Rough figures, taken from calculations and perturbed at random

approximate DFT-HSE06 gives a defect pair of sulfur on a lattice site and oxygen on a lattice site in C (Fd-3m) (remark: O_C–S_C(-1) has rearranged away from the named sites; O_C–S_C(-2) has rearranged away from the named sites) a (-1/-2) double acceptor level above the valence band of 5.34 eV.
approximate DFT-HSE06 gives a defect pair of hydrogen in an interstitial position and a calcium substitutional on gallium in wurtzite GaN a (+1/0) donor level above the valence band of 0.2 eV.
approximate DFT-HSE06 predicts that Ca on Hf's site next to La on Hf's site in monoclinic HfO2 (P21/c) (remark: the host may rearrange around Ca_Hf–La_Hf(0); the host may rearrange around Ca_Hf(0)) has a binding energy of the complex (positive means attraction) for neutral pair from neutral constituents of 0.85 eV.
approximate DFT-HSE06 gives a defect pair of fluorine in an interstitial position and a native carbon interstitial in 4H-CSi (P63mc) a binding energy of the complex (positive means attraction) for C_i⁻² + F_i⁻¹ → (C_i–F_i)⁻³ of -0.07 eV.
approximate DFT-HSE06 predicts that a defect pair of a germanium substitutional on zirconium and a germanium substitutional on zirconium in monoclinic O2Zr has a (0/-2) transition level above the valence band of 3.82 eV.
approximate DFT-HSE06 predicts that a defect pair of a nitrogen substitutional on phosphorus and a cadmium substitutional on indium in zinc-blende InP (F-43m) has a binding energy of the complex (positive means attraction) for neutral pair from neutral constituents of 0.73 eV.
approximate DFT-HSE06 predicts that a defect pair of tin on a lattice site and antimony on a lattice site in alpha-Ge has a binding energy of the complex (positive means attraction) for EF = Ev + Eg/2 of 0.16 eV.
approximate DFT-HSE06 gives a defect pair of a carbon substitutional on oxygen and a carbon substitutional on oxygen in ordered Hf0.5Zr0.5O2 (Pc) (an ordered alloy) (remark: the host may rearrange around C_O–C_O(+6); C_O–C_O(+6) may not be converged; a level of C_O–C_O may be missing) a binding energy of the complex (positive means attraction) for C_O⁺³ + C_O⁺³ → (C_O–C_O)⁺⁶ of 1.58 eV.
approximate DFT-HSE06 predicts that a defect pair of gallium on a lattice site and gallium on a lattice site in c-Si has a binding energy of the complex (positive means attraction) for Ga_Si⁻¹ + Ga_Si⁻¹ + h⁺ → (Ga_Si–Ga_Si)⁻¹ of 0.58 eV.
approximate DFT-HSE06 predicts that a defect pair of a tungsten substitutional on indium and a carbon substitutional on oxygen in cubic In2O3 (remark: C_O–W_In(+7) has rearranged away from the named sites; the host may rearrange around C_O–W_In(+7); C_O–W_In(+7) may not be converged; the host may rearrange around C_O(+4); a level of C_O–W_In may be missing) has a binding energy of the complex (positive means attraction) for C_O⁺⁴ + W_In⁺³ → (C_O–W_In)⁺⁷ of -3.86 eV.
approximate DFT-HSE06 predicts that a defect pair of the nitrogen vacancy and a zinc substitutional on aluminum in wurtzite AlN has a binding energy of the complex (positive means attraction) for neutral pair from neutral constituents of 4.54 eV.
approximate DFT-r2SCAN predicts that diffusion of the Mg_Al-V_Al complex in θ-Al2O3 (C2/m) (charge state -4) has a [0 1 0] migration barrier of 2.83 eV.
approximate DFT-HSE06 gives a defect pair of a boron substitutional on silicon and an aluminum substitutional on silicon in alpha-quartz O2Si (P3221) (remark: the host may rearrange around Al_Si–B_Si(+1); the host may rearrange around Al_Si–B_Si(0)) a (+1/0) donor level below the conduction band of 8.2 eV.
approximate DFT-HSE06 predicts that P migration by the interstitial mechanism in ZnO (P63mc) (wurtzite, charge +5) (remark: r2SCAN's barrier changed by +0.45 eV from the smaller supercell to the larger, so it may not be converged in the cell's size; In r2SCAN another form that isn't compact lies up to 0.2 eV below the one that the barrier counts from) has an energy barrier for three-dimensional migration of 3 eV.
approximate DFT-r2SCAN predicts that Si_i diffusion in zinc-blende AlAs (F-43m) (charge state +2) (remark: At the highest saddle the closed shell isn't the lowest electronic state) has an energy barrier for three-dimensional migration of 1.42 eV.
approximate DFT-HSE06 gives a defect pair of a carbon substitutional on oxygen and a beryllium substitutional on gallium in beta-Ga2O3 (remark: Be_Ga–C_O(+5) has rearranged away from the named sites; Be_Ga–C_O(+5) may not be converged) a binding energy of the complex (positive means attraction) for Be_Ga⁺¹ + C_O⁺⁴ → (Be_Ga–C_O)⁺⁵ of 4.99 eV.
approximate DFT-r2SCAN gives Mo_i diffusion in orthorhombic N2OSi2 (Cmc21) (charge state +2, unpaired electrons: 4) a [0 0 1] migration barrier of 0.58 eV.
approximate DFT-HSE06 gives a defect pair of a nitrogen substitutional on oxygen and a magnesium substitutional on aluminum in rhombohedral AlLaO3 a (-1/-2) double acceptor level above the valence band of 1.71 eV.
approximate DFT-HSE06 gives a defect pair of a nitrogen substitutional on oxygen and a gallium substitutional on tin in tetragonal OSn a (0/-2) transition level above the valence band of 0.09 eV.
approximate DFT-r2SCAN predicts that Ti_i diffusion in α-quartz GeO2 (P3121) (charge state +2) (remark: At the highest saddle the closed shell isn't the lowest electronic state) has an energy barrier for three-dimensional migration of 2.21 eV.
approximate DFT-HSE06 gives a defect pair of a copper substitutional on gallium and an arsenic-on-gallium antisite in cubic AsGa a binding energy of the complex (positive means attraction) for As_Ga⁺² + Cu_Ga⁻¹ → (As_Ga–Cu_Ga)⁺¹ of 1.13 eV.
approximate DFT-r2SCAN gives Ni_i diffusion in zinc-blende SZn (F-43m) (charge state 0) an energy barrier for three-dimensional migration of 0.78 eV.
approximate DFT-r2SCAN predicts that diffusion of the Ga_Y-V_Y complex in rhombohedral FOY (R-3m) (charge state -3) has a migration barrier in the (0 0 1) plane of 2.91 eV.
approximate DFT-HSE06 predicts that Li migration by the interstitial mechanism in InGaZnO4 (P2/m) (ordered crystalline, charge +1) has a [0 1 0] migration barrier of 0.45 eV.
approximate DFT-HSE06 gives a defect pair of a zinc substitutional on tin and an indium substitutional on tin in tetragonal rutile O2Sn a (-2/-3) triple acceptor level below the conduction band of 0.67 eV.